Properties predicted by machine learning.

[ML-r2SCAN+rVV10 with HSE06 band edges] Mg2In2Se5 (P-3m1), Mg on In's site (remark: further charges may be stable): acceptor ionization energy (0/-) = 0.36 eV
[ML-HSE06] Ag2CdGeSSe3 (Cm), Ag vacancy (remark: further charges may be stable): acceptor ionization energy (0/-) = 0.06 eV
[ML-PBE0] Ga2O3 (No. 12), vacant gallium site (remark: further charges may be stable): acceptor ionization energy (0/-) = 2.22 eV
[ML-HSE06] Cu3Ga3S2Te4 (No. 5), vacant copper site (remark: further charges may be stable): acceptor ionization energy (0/-) = 0.02 eV